Surrogate-model predictions

monoclinic HfO2 (P21/c), Ta on Hf's site next to interstitial Be by ML-HSE06 hybrid DFT → association energy for Ta_Hf[+] + Be_i[2+] ⇌ (Ta_Hf-Be_i)[3+] (energy cost of separating the pair) -0.35 eV
zinc-blende cadmium telluride (F-43m), C hopping between interstitial positions, charge state -1 by ML-estimated r2SCAN meta-GGA → migration barrier 0.73 eV
monoclinic zirconium dioxide (P21/c), Zn–vacancy pair moving on the Zr sublattice, charge state -6 by surrogate HSE06 hybrid DFT → migration barrier 2.15 eV
theta-aluminum oxide, W_Al-Nb_Al complex by ML-predicted HSE06 hybrid DFT → association energy for Nb_Al[2+] + W_Al[+] ⇌ (Nb_Al-W_Al)[3+] (energy cost of separating the pair) -0.79 eV